# Neural-network predictions (not first-principles results)

With ML-r2SCAN meta-GGA, we obtain for a neutral Al vacancy (VAl) in AlHf₃N₄ (Pm-3m) (under aluminum-rich conditions) a defect formation energy of -0.78 eV. With ML-r²SCAN+rVV10, we obtain for a neutral Al vacancy (VAl) in LuAl₂AgSe₇ (P-3) (under aluminum-rich conditions) a defect formation energy of 3.75 eV. Calculations on a neutral Y vacancy (VY) in Y₃InSe₆ (R3) (under yttrium-rich conditions) with ML-r²SCAN+rVV10 yield a defect formation energy of 7.98 eV. With ML-r2SCAN meta-GGA, we obtain for a neutral S vacancy (VS) in MgS (P4₂/m) (under sulfur-rich conditions) a defect formation energy of 4.54 eV. Calculations on a neutral O vacancy in C6H7BrO4 (P21) (O-rich) with ML-r2SCAN meta-GGA yield a defect formation energy of 2.26 eV. Calculations on a neutral O vacancy in Ba2Sr2As2O (I4/mmm) (O-rich) with ML-r2SCAN meta-GGA yield a defect formation energy of 6.56 eV. Calculations on a neutral Ta vacancy (VTa) in Li₁₀TaBr₃N₄ (I-42d) (under tantalum-rich conditions) with ML-r2SCAN meta-GGA yield a defect formation energy of 9.35 eV. Calculations on a neutral O vacancy in Gd2FeO4 (C2/m) (O-rich) with ML-r2SCAN meta-GGA yield a defect formation energy of 5.63 eV. Calculations on a neutral Mo vacancy (VMo) in Mg₄Zr₃ScZn₁₂Mo₄ (F-43m) (under molybdenum-rich conditions) with ML-r2SCAN meta-GGA yield a defect formation energy of 1.44 eV. Calculations on a neutral O vacancy (VO) in RbY₃HfO₇ (Pa-3) (under oxygen-rich conditions) with ML-r2SCAN meta-GGA yield a defect formation energy of 6.78 eV. Calculations on a neutral O vacancy (VO) in Sr₂CaSO₆ (I4/m) (under oxygen-rich conditions) with ML-r2SCAN meta-GGA yield a defect formation energy of 4.35 eV. With ML-r²SCAN+rVV10, we obtain for a neutral K vacancy in KSmP2S6 (P21) (K-rich) a defect formation energy of 4.69 eV. Calculations on a neutral Rh vacancy in TiRhIr2 (Fm-3m) (Rh-rich) with ML-r2SCAN meta-GGA yield a defect formation energy of 2.27 eV. With ML-r²SCAN+U, we obtain for a neutral O vacancy (VO) in Zn₃WO₆ (R-3) (under oxygen-rich conditions) a defect formation energy of 4.73 eV. Calculations on a neutral Ti vacancy (VTi) in ErTiGe (P4/nmm) (under titanium-rich conditions) with ML-r2SCAN meta-GGA yield a defect formation energy of 2.35 eV. With ML-r²SCAN+rVV10, we obtain for a neutral Hg vacancy (VHg) in Ag₂HgTiS₄ (I-42m) (under mercury-rich conditions) a defect formation energy of 2.03 eV. Calculations on a neutral S vacancy in AgInS2 (I-42d) (S-rich) with ML-r2SCAN meta-GGA yield a defect formation energy of 2.13 eV. Calculations on a neutral Zn vacancy (VZn) in Zn₄GdO(BO₃)₃ (Cm) (under zinc-rich conditions) with ML-r2SCAN meta-GGA yield a defect formation energy of 6.19 eV. Calculations on a neutral Hg vacancy (VHg) in Hg₂ZnS₃ (Cc) (under mercury-rich conditions) with ML-r²SCAN+rVV10 yield a defect formation energy of 2.26 eV. With ML-r2SCAN meta-GGA, we obtain for a neutral Zr vacancy (VZr) in ZrPdAgIn (R-3m) (under zirconium-rich conditions) a defect formation energy of 1.42 eV. With ML-r2SCAN meta-GGA, we obtain for a neutral Ag vacancy in Ba2AgGa3Al4 (P-4m2) (Ag-rich) a defect formation energy of 0.95 eV. Calculations on a neutral Cd vacancy (VCd) in Mg₂PdCd₂ (I4/mmm) (under cadmium-rich conditions) with ML-r2SCAN meta-GGA yield a defect formation energy of 0.48 eV. Calculations on a neutral O vacancy (VO) in La₃CoGa₂O₉ (P-3m1) (under oxygen-rich conditions) with ML-r²SCAN+U yield a defect formation energy of 4.29 eV. Calculations on a neutral Ca vacancy in Ba4Ca5Ag2SN3 (C2/m) (Ca-rich) with ML-r2SCAN meta-GGA yield a defect formation energy of 2.17 eV. With ML-r2SCAN meta-GGA, we obtain for a neutral O vacancy in Fe2O(PO4) (I41/amd) (O-rich) a defect formation energy of 4.00 eV. Calculations on a neutral Se vacancy in Ba2PdS2Se2 (P21/m) (Se-rich) with ML-r2SCAN meta-GGA yield a defect formation energy of 0.99 eV. With ML-r2SCAN meta-GGA, we obtain for a neutral S vacancy (VS) in ZnSbS₂ (Pnma) (under sulfur-rich conditions) a defect formation energy of 2.37 eV. With ML-r2SCAN meta-GGA, we obtain for a neutral N vacancy (VN) in LaY₃Hf₇N₁₁ (Pmm2) (under nitrogen-rich conditions) a defect formation energy of 3.64 eV. With ML-r2SCAN meta-GGA, we obtain for a neutral O vacancy (VO) in Sr₃AtO₆ (R-3) (under oxygen-rich conditions) a defect formation energy of 1.03 eV. With ML-r2SCAN meta-GGA, we obtain for a neutral Mg vacancy (VMg) in MgSnN₂ (I-42d) (under magnesium-rich conditions) a defect formation energy of 7.14 eV. Calculations on a neutral Se vacancy (VSe) in Cu₂BeGeTe₂Se₂ (C2) (under selenium-rich conditions) with ML-r²SCAN+rVV10 yield a defect formation energy of 2.38 eV. Calculations on a neutral Ce vacancy (VCe) in CeFe₆Te₈ (R-3) (under cerium-rich conditions) with ML-r²SCAN+rVV10 yield a defect formation energy of 4.06 eV.